ML estimates for materials that may not exist

Task: estimate the ML-r2SCAN+U and HSE06 result for Mn$_{5}$O$_{9}$ (P1).
Answer: maximum longitudinal piezoelectric voltage coefficient 24 mV m/N

Q: What does ML-r²SCAN give for Be$_{9}$Zn$_{3}$CrMo$_{3}$N$_{16}$ (Pmn2$_{1}$) (T/K = 300)?
A: The four-phonon share of heat-carrying phonon scattering in per cent is 2.6.

Q: What does ML-r2SCAN+rVV10 shifted to the HSE06 gap give for FrTh$_{3}$In$_{6}$CuCl$_{24}$ (Pnnm)?
A: The double refraction for 589 nm light is 0.04.

Task: estimate the ML-r²SCAN result for the (10$\bar{1}$1) face of Ba$_{3}$Nb$_{2}$O$_{8}$ (R$\bar{3}$m).
Answer: directionally averaged tensile surface stress 0.5 N/m

Task: estimate the ML-r²SCAN result for InCuF$_{6}$ (R$\bar{3}$) (T/K = 300).
Answer: volumetric specific heat at constant volume 2.8 MJ/(m³ K)

Q: What does ML-HSE06 + SOC give for Al0.625Ga0.375Sb/In0.1875Al0.8125Sb on In0.25Al0.75Sb(001)?
A: The predicted band gap E$_{g}$ of In$_{0.1875}$Al$_{0.8125}$Sb is 1.4 eV.

Q: What does ML-r²SCAN give for Zn2Cu2PN (I212121)?
A: The 12 component of the elastic stiffness tensor in Voigt notation is 78 GPa.

Task: estimate the ML-r²SCAN result for GdAmV$_{2}$O$_{8}$ (I$\bar{4}$m2).
Answer: splitting between the top valence band and the next same-spin band 0.01 eV

Q: What does ML-r²SCAN give for ordered Ta$_{0.5}$Nb$_{0.5}$Hf$_{2}$Pd (P$\bar{4}$m2)?
A: The imaginary part of the interband dielectric function at 0.75 eV is 59.

Task: estimate the ML-r²SCAN result for Li2ZnGeO4 (Pmn21).
Answer: lattice contribution to the static dielectric constant 3.6

Task: estimate the ML-r²SCAN result for Sr$_{2}$CaLa$_{3}$Al$_{3}$O$_{12}$ (Ama2) (T/K = 300).
Answer: lattice thermal conductivity at a grain size of 100 nm 2.8 W/(m·K)

Task: estimate the ML-r²SCAN result for ZrTiBrO (Cmcm).
Answer: DOS at the Fermi level (SOC included) 0.35 per eV per atom

Q: What does ML-r²SCAN give for CaMn$_{3}$Al$_{8}$Ag$_{8}$ (Cm)?
A: The interconnect figure of merit ρλ is 27 ×10⁻¹⁶ Ω m².

Task: estimate the ML-r²SCAN result for the (100) face of antimony(III,V) oxide (C2/c) (from the bulk band edges).
Answer: electron affinity χ 3.3 eV

Q: What does ML-r²SCAN give for In$_{8}$ZnGa$_{2}$ (C2/m)?
A: The 11 component of the elastic stiffness tensor in Voigt notation is 54 GPa.

Q: What does ML-r²SCAN give for Ba$_{2}$Sr$_{3}$In$_{5}$Sn (P$\bar{6}$m2)?
A: The sound velocity v$_{T}$ (shear mode) is 1.8 km/s.

Task: estimate the ML-r²SCAN result for Sc$_{5}$Tc$_{6}$W$_{9}$C$_{20}$ (Pm$\bar{3}$m).
Answer: specific heat at constant volume at 298 K 0.26 J g⁻¹ K⁻¹

Q: What does ML-r2SCAN shifted to the HSE06 gap give for Ca$_{7}$Ga$_{2}$As$_{9}$P$_{2}$ (P$\bar{1}$)?
A: The ideal solar cell efficiency η (thickness L = 0.5 μm, direct absorption) is 20 %.

Q: What does ML-r2SCAN+rVV10 shifted to the HSE06 gap give for Sc$_{2}$Bi$_{4}$Se$_{3}$S$_{6}$ (Pca2$_{1}$)?
A: The refractive index n (λ = 589 nm) is 4.2.

Q: What does ML-r2SCAN+rVV10 give for ErSeCl (Pmmn)?
A: The effective electron mass in the c direction is 1.9 m0.

Q: What does ML-r²SCAN give for TiMnAlN (P4/nmm)?
A: The absorption cross section per particle volume (C$_{abs}$/V) for a small sphere immersed in water, 700 to 1350 nm is 5.1 μm²/μm³.

Task: estimate the ML-r²SCAN result for ZrTiHf$_{4}$ (P2/m).
Answer: 66 component of the elastic stiffness tensor in Voigt notation 59 GPa

Q: What does ML-r²SCAN give for ordered Ba$_{0.5}$Sr$_{0.5}$In$_{0.5}$Ga$_{0.5}$ (P2$_{1}$/m)?
A: The interconnect figure of merit ρλ is 87 ×10⁻¹⁶ Ω m².

Task: estimate the ML-r2SCAN+rVV10 result for NiTa$_{2}$F$_{12}$ (P$\bar{1}$).
Answer: phonon free energy at 50 K 56 meV/atom